Formula	Space group	Case	Method	Remark	Result
a-HfO2–Ag3Hf interface	-	-	ML-r²SCAN	a learned potential made the glass	unrelaxed work of separation 1.6 J/m²
a-La0.78Zn0.22OxNy (N/(N+O) = 0.5)	-	-	ML-r2SCAN+rVV10	a learned potential made the glass	Young's modulus 69 GPa
cubic Rb2S(100) slab	Fm-3m, no. 225	from the bulk band edges	ML-r2SCAN+rVV10	-	ionization potential 2.9 eV
KNaMnTi4O10	P-1	-	ML-r2SCAN+U	-	formation energy -3.0 eV/atom
PbWO4(001) with an AgMg(110) overlayer	-	-	ML-r2SCAN+rVV10	this method failed a lab check	work of separation 0.8 J/m²
monoclinic H4CaGd2Al2N6	P2_1, no. 4	-	ML-r²SCAN	-	bulk modulus 91 GPa
cubic SrO(100) covered by TiO2(112) [I4_1/amd]	-	-	ML-r2SCAN+rVV10 with HSE06 band edges	-	valence offset (film less substrate) -2.7 eV
amorphous Ga43In30Zn27 oxide	-	-	ML-r2SCAN+rVV10	a learned potential made the glass	Young's modulus 104 GPa
interface of Si with Si0.46875Ge0.53125 grown on Si0.5Ge0.5(001)	-	-	ML-HSE06 + SOC	this method failed a lab check	hole barrier from the first layer into the second -0.3 eV
Na4Ni4Te3WO18	P2/m	-	ML-r2SCAN+U and HSE06	-	static dielectric constant 11
interface of In0.1875Al0.3125Ga0.5N with Mg0.25Cd0.0625Zn0.6875O grown on GaN(0001)	-	-	ML-HSE06 + SOC	this method failed a lab check	electron barrier from the first layer into the second 0.0 eV
orthorhombic Ag2Ni2O5	Fmmm, no. 69	-	ML-r2SCAN+U	without LO-TO splitting	highest zone-center phonon 611 cm-1
monoclinic C4H16CoSr11O3	C2/c, no. 15	-	ML-r2SCAN+rVV10	-	electron effective mass 4 m_e
a-(SiO₂)₀.₈₅₁(MgO)₀.₁₂₃(La₂O₃)₀.₀₂₆	-	-	ML-r2SCAN with HSE06's shift	a learned potential made the glass; this method failed a lab check	predicted Tauc gap 6.8 eV
V-terminated V3Si(001) with a Ru(0001) overlayer	-	-	ML-r2SCAN+rVV10	this method failed a lab check	work of separation 5.1 J/m²
pyrite-type MgO2	-	Mo-on-O substitution (Mo_O)	ML-HSE06	further charges may be stable	transition level above valence band (0/-1) 4.5 eV
Sc4B4AtAuN6	I-4	-	ML-r²SCAN	-	plasma frequency 1.9 eV
Mg2Nb5V5Ni6Pd6	P-4m2	-	ML-r²SCAN	-	formation energy -0.2 eV/atom
orthorhombic ZnGeN2	Pna2_1, no. 33	V_Zn migration, ion charge: 2, path: the easiest	ML-r2SCAN on a learned potential's paths	-	migration barrier 1.2 eV
BaAg6Sn2Ru3F24	P-1	-	ML-PBEsol+U	without LO-TO splitting	highest zone-center phonon 586 cm-1
Li3PO4(110) with a Pt(001) overlayer	-	-	ML-r2SCAN+rVV10	this method failed a lab check	work of separation 0.7 J/m²
interface of PbHfO3 with K0.5Ag0.5Ta0.75Nb0.25O3 grown on Ba0.5Sr0.5TiO3(001)	-	-	an ML model of a dielectric-dependent hybrid + SOC	this method failed a lab check	hole barrier from the first layer into the second 0.6 eV
a-Pb0.66Zr0.34O1.34	-	-	ML-r2SCAN+rVV10	a learned potential made the glass	formation energy -2.2 eV/atom
monoclinic RbGa(MoO4)2	C2/m, no. 12	-	ML-r²SCAN	without LO-TO splitting	highest zone-center phonon 992 cm-1
tetragonal In(101)/cubic Gd2O3(110) interface	-	-	ML-r2SCAN+rVV10	this method failed a lab check	work of separation 0.9 J/m²
cubic ScAl3(110)/monoclinic La2Si2O7(011)	-	-	ML-r2SCAN+rVV10 with HSE06 band edges	this method failed a lab check	electron barrier 2.3 eV
hexagonal FeCu6Ag	P-6m2, no. 187	-	ML-r²SCAN	-	plasma frequency 4.4 eV
BePd/Si(001), with interfacial As	-	-	ML-r²SCAN	-	interface energy 0.7 J/m²
hexagonal Pr5Zn3	P6_3/mcm, no. 193	-	ML-r2SCAN+rVV10	-	shear modulus 16 GPa
triclinic RbAlAs2S5(01-1) slab	P1, no. 1	-	ML-r²SCAN	-	ionization potential 5.2 eV
monoclinic AlTe3As3S3	C2/c, no. 15	-	ML-r2SCAN+rVV10	-	shear modulus 14 GPa
monoclinic KSnCl2F	P2_1/m, no. 11	-	ML-r2SCAN+rVV10	-	electron effective mass 0.8 m_e